Machine-learning estimates, not calculations

m-HfO₂, Zr–H complex (Zr_Hf–Hᵢ) by ML-DFT-HSE06 -> E_b ((Zr_Hf-Hᵢ) (q = +1) from Zr_Hf (q = 0) + Hᵢ (q = +1), positive = bound) 0.01 eV
corundum (Al₂O₃), Cl–O complex (Cl_O–Oᵢ) by estimated DFT-HSE06 -> E_b (neutral pair from neutral constituents, positive = bound) 4.41 eV